Estimated by a model fitted to DFT

Task: estimate the ML-r²SCAN+rVV10 result for a cubic Nb3Ge (111)/monoclinic Co2Al9 (101) stack.
Answer: work of separation 3.9 J/m²

Q: What does ML-r²SCAN+rVV10 give for Fm-3m Na2Se(111) on P63/mmc BaAgSb(0001)?
A: The work of separation is 0.74 J/m².

Q: What does ML-r²SCAN+rVV10 give for a cubic PtP2 (100)/cubic Cu3NbS4 (100) stack?
A: The work of separation is 0.88 J/m².

Q: What does ML-r²SCAN+rVV10 give for Fm-3m Ac(110) on Pnma ThS2(011) (remark: this method failed a lab check: work of separation)?
A: The work of separation is 1.73 J/m².

Q: What does ML-r²SCAN+rVV10 give for a B35 CoSn (20-21)/tetragonal TiH2 (101) stack?
A: The work of separation is 2.03 J/m².

Q: What does ML-r²SCAN+rVV10 give for a cubic LaB6 (111)/hexagonal Ta2AlC (0001) stack?
A: The work of separation is 3.9 J/m².

Task: estimate the ML-r²SCAN+rVV10 result for a cubic Mo3Ga (100)/tetragonal NbAs (001) stack.
Answer: work of separation 5.25 J/m²

Q: What does ML-r²SCAN+rVV10 give for a rock-salt ThGe (100)/monoclinic BaBiO3 (111) stack (remark: this method failed a lab check: work of separation)?
A: The work of separation is 2.85 J/m².

Q: What does ML-r²SCAN+rVV10 give for a tetragonal MoSi2 (101)/rhombohedral MoS2 (0001) stack (remark: this method failed a lab check: work of separation)?
A: The work of separation is 0.43 J/m².

Task: estimate the ML-r²SCAN+rVV10 result for Fddd Sc2Se3(001) on Fm-3m MgS(100).
Answer: work of separation 0.49 J/m²

Task: estimate the ML-r²SCAN+rVV10 result for a body-centered cubic Na (110)/tetragonal AgInS2 (101) stack (remark: this method failed a lab check: work of separation).
Answer: work of separation 1.46 J/m²

Q: What does ML-r²SCAN+rVV10 give for Pm-3n Nb3Au(100) on Fm-3m HfO2(110) (remark: this method failed a lab check: work of separation)?
A: The work of separation is 2.84 J/m².

Q: What does ML-r²SCAN+rVV10 give for an orthorhombic Nb2C (100)/orthorhombic ZnSiN2 (100) stack (remark: this method failed a lab check: work of separation)?
A: The work of separation is 3.41 J/m².

Q: What does ML-r²SCAN+rVV10 give for an A15 W (110)/3C-Ag (110) stack?
A: The work of separation is 3.19 J/m².

Task: estimate the ML-r²SCAN+rVV10 result for Fm-3m Fe3Si(111) on R-3m NiCl2(0001) (remark: this method failed a lab check: work of separation).
Answer: work of separation 0.34 J/m²

Task: estimate the ML-r²SCAN+rVV10 result for La(001) on SrO(001) (rock salt structure) (remark: this method failed a lab check: a work of adhesion's change between two substrates).
Answer: work of separation 0.95 J/m²